compound & symmetry & case & theory & migration barrier [eV] \\
\hline
Mg2CdTeSe2 & Cmc21 & Mg migration by the vacancy mechanism, charge: 2, path: the easiest & ML-r2SCAN+rVV10 on a learned potential's paths & 0.71 \\
Bi8Te9 & R-3m & Te migration by the interstitial mechanism, path: the easiest & ML-r2SCAN+rVV10 on a learned potential's paths & 0.47 \\